{"formula": "amorphous Sb2Te54Se44", "xc": "ML-r2SCAN+rVV10", "remark": "a learned potential made the glass", "mean coordination": 2.2}
{"formula": "amorphous Ge35Ga6Se54S5", "xc": "ML-r2SCAN+rVV10", "remark": "a learned potential made the glass", "mean coordination": 2.8}
{"formula": "amorphous As6S84Se10", "xc": "ML-r2SCAN+rVV10", "remark": "a learned potential made the glass", "mean coordination": 2.1}
{"formula": "amorphous Cu76La24 alloy", "xc": "ML-r2SCAN", "remark": "a learned potential made the glass", "mean coordination": 11.3}
{"formula": "amorphous Nb78B19Ti3 at 2.049 g/cm³", "xc": "ML-r2SCAN+rVV10", "remark": "a learned potential made the glass; the potential biases the coordination", "mean coordination": 9.4}
{"formula": "a-S39Ga35Te26", "xc": "ML-r2SCAN+rVV10", "remark": "a learned potential made the glass", "mean coordination": 3.1}
{"formula": "amorphous Ga66Co24B10 alloy", "xc": "ML-r2SCAN", "remark": "a learned potential made the glass", "mean coordination": 9.6}
{"formula": "amorphous Si53B40Co7", "xc": "ML-r2SCAN", "remark": "a learned potential made the glass", "mean coordination": 7.5}
{"formula": "amorphous Ge19P13Nb39Se29", "xc": "ML-r2SCAN+rVV10", "remark": "a learned potential made the glass", "mean coordination": 6.9}
{"formula": "a-Se71Te21Ge8", "xc": "ML-r2SCAN+rVV10", "remark": "a learned potential made the glass", "mean coordination": 2.2}
{"formula": "a-S66Si21Ni13", "xc": "ML-r2SCAN+rVV10", "remark": "a learned potential made the glass", "mean coordination": 3.2}
{"formula": "a-P46Co45Nb5Al4", "xc": "ML-r2SCAN", "remark": "a learned potential made the glass", "mean coordination": 9.4}
{"formula": "a-Te66Ge14Ga10Al10", "xc": "ML-r2SCAN+rVV10", "remark": "a learned potential made the glass", "mean coordination": 2.9}
{"formula": "a-S51Sb49", "xc": "ML-r2SCAN+rVV10", "remark": "a learned potential made the glass", "mean coordination": 2.6}
{"formula": "a-C17Si83 (2.034 g/cm3)", "xc": "ML-r2SCAN+rVV10", "remark": "a learned potential made the glass; the potential biases the coordination", "mean coordination": 3.8}
{"formula": "amorphous Co71B16Sn8Ta5 alloy", "xc": "ML-r2SCAN", "remark": "a learned potential made the glass", "mean coordination": 11.9}
{"formula": "amorphous Fe67Cr19Ti14 alloy", "xc": "ML-r2SCAN", "remark": "a learned potential made the glass", "mean coordination": 12.7}
{"formula": "amorphous Bi39Cu36W17Si8 alloy", "xc": "ML-r2SCAN", "remark": "a learned potential made the glass", "mean coordination": 8.7}
{"formula": "a-Te43Al31S26", "xc": "ML-r2SCAN+rVV10", "remark": "a learned potential made the glass", "mean coordination": 3.2}
{"formula": "a-Mo52N37Si11 (1.977 g/cm3)", "xc": "ML-r2SCAN+rVV10", "remark": "a learned potential made the glass; the potential biases the coordination", "mean coordination": 6.1}
{"formula": "amorphous Zr72Al16Mo12", "xc": "ML-r2SCAN", "remark": "a learned potential made the glass", "mean coordination": 12.3}
{"formula": "amorphous Ta62Ti33La5", "xc": "ML-r2SCAN", "remark": "a learned potential made the glass", "mean coordination": 12.5}
{"formula": "a-B15C72Si13 (2.917 g/cm3)", "xc": "ML-r2SCAN+rVV10", "remark": "a learned potential made the glass; the potential biases the coordination", "mean coordination": 3.8}
{"formula": "amorphous Sb33In17Se50", "xc": "ML-r2SCAN+rVV10", "remark": "a learned potential made the glass", "mean coordination": 3.1}
{"formula": "amorphous As15Se48Te37", "xc": "ML-r2SCAN+rVV10", "remark": "a learned potential made the glass", "mean coordination": 2.2}
{"formula": "amorphous Cu66N34", "xc": "ML-r2SCAN", "remark": "a learned potential made the glass", "mean coordination": 8.0}
{"formula": "amorphous Fe73P16Zr11 alloy", "xc": "ML-r2SCAN", "remark": "a learned potential made the glass", "mean coordination": 12.3}
{"formula": "a-B14C81Si5 (3.046 g/cm3)", "xc": "ML-r2SCAN+rVV10", "remark": "a learned potential made the glass; the potential biases the coordination", "mean coordination": 3.8}
{"formula": "amorphous Bi74H13N13 at 2.151 g/cm³", "xc": "ML-r2SCAN+rVV10", "remark": "a learned potential made the glass; the potential biases the coordination", "mean coordination": 3.4}
{"formula": "amorphous Al45Co37Bi18 alloy", "xc": "ML-r2SCAN", "remark": "a learned potential made the glass", "mean coordination": 10.5}
{"formula": "a-B20C78Si2 (2.049 g/cm3)", "xc": "ML-r2SCAN+rVV10", "remark": "a learned potential made the glass; the potential biases the coordination", "mean coordination": 3.2}
{"formula": "amorphous Fe61B28Ni11 alloy", "xc": "ML-r2SCAN", "remark": "a learned potential made the glass", "mean coordination": 12.0}